Rough figures, taken from calculations and perturbed at random.

When the Si-Hf pair (SiN–HfSi) in beta-Si3N4 is treated with approximate HSE06, the binding energy (neutral defects, isolated defects minus complex) is about 0.25 eV.
With exchange and correlation described by approximate r²SCAN+rVV10 with HSE06 band edges, the ΔEv (WS2 relative to KDyS2) for P63/mmc WS2(0001) on R-3m KDyS2(0001) (remark: 4f levels left out) is -0.79 eV.
At the approximate HSE06 level, the segregation energy from bulk GaN for interfacial N-site O in the In0.25Ga0.75N/GaN(0001) heterostructure (sheet concentration of 2.85×10¹⁴ atoms/cm²) is about -0.46 eV.
Going by approximate HSE06, the binding energy (neutral defects, isolated defects minus complex) for the vacancy-Cl pair (VZn–ClS) in zinc-blende ZnS should be about 2.97 eV.
For the 3D migration energy barrier Em for interstitial H (H(i)) diffusion in zinc-blende InP (F-43m, q=+1), the approximate HSE06 value is 1.08 eV.
Evaluating the metastable (0/1+) thermodynamic transition level above the valence band edge for Ge on Al's site next to Si on Al's site in wurtzite AlN (P63mc) with approximate r2SCAN gives 3.5 eV.
The approximate r²SCAN (Ansatz, on a learned potential's structure, grain ang: 16, mesh ang: 40, relaxed ang: 11) data give the average segregation energy per defect for a Σ11(113) grain boundary in Ir with Si for its tight atom as -0.23 eV.
Result for interstitial Cu (Cu(i)) diffusion in β-Ga2O3 (C2/m, q=+2, unpaired electrons: 1), approximate r2SCAN level, [0 1 0] migration barrier: about 0.08 eV.
Checked the approximate r²SCAN with HSE06 band edges Schottky barrier to the valence band for the interface between Hf2Ni and Si(110) (remark: this method failed its lab check) and got 0.61 eV.
The approximate r2SCAN data give the binding energy (Ti(Si)[0] + Vac(Si)[3−] → (Ti(Si)–Vac(Si))[3−], isolated defects minus complex) for the vacancy-Ti pair (VSi–TiSi) in 4H-SiC (P63mc) (remark: Ti_Si–v_Si can rearrange into a lower defect; v_Si can rearrange into a lower defect) as 0.41 eV.
